Estimates, from a fitted model

# ML-estimated bandgap [electron volts]; ML-estimated bulk modulus [GPa]; ML-estimated room-temperature thermal conductivity [W/(m K)]; ML-estimated atomic volume Ω [Å³]
Ga2CuAgO4: 2.2, 180, 5.5, 11.71
F12MgSb2: 6.6, 22, 2.23, 13.62
monoclinic scandium sesquiselenide (P2_1/m): 1.5, 54, 2.73, 23.8
LiPbAsSe5: 1.3, 26, 0.77, 25.7
Ga2Hg3Mg2S5Te3: 1.8, 43, 0.67, 26.1
CaCu3Zr4O12: 2.1, 190, 2.85, 11.24
Sb1.6P0.4PbO6 (P-31m): 3.7, 90, 2.75, 14.15
Mg0.8AlZn0.2GaTe4: 1.9, 33, 1.93, 30.9
Al4.1667Ga0.2193Ag1.001Se8.613: 2.6, 41, 1.09, 24.7
CsPrY4S10Si: 2.7, 59, 0.86, 24.0
tetragonal Na2CaV1.2P2.8O12 (P4/nbm): 2.5, 62, 2.16, 12.34
Cu2GeSe2.87O0.13: 1.0, 64, 1.30, 21.3
InHg4As5.2Br0.8: 0.72, 48, 0.76, 26.1
Cs2Tb2Ti3S10: 1.2, 35, 0.69, 25.2
tetragonal BaPBiO (P4/nmm): 0.53, 46, 2.15, 25.5
CsSn0.9Fe0.1Br3: 1.7, 17, 0.399, 38.0
Ag2HgGeTe4: 0.39, 42, 0.67, 30.8
tetragonal Pd0.9O0.1Se (P4_2/mmc): 0.40, 90, 2.36, 19.23
LiCaPSe4: 2.5, 32, 1.37, 24.7
Ba0.85Pb0.15ClI: 4.1, 26, 0.432, 35.5
Ca2TiO3H2: 2.2, 79, 3.11, 11.49
Si0.99Te0.01C: 2.6, 220, 211, 10.42
La2.6Sm0.4CuSiS7: 2.5, 69, 0.85, 21.9
Hg2.96Au0.04S2I2: 2.2, 23, 0.333, 30.5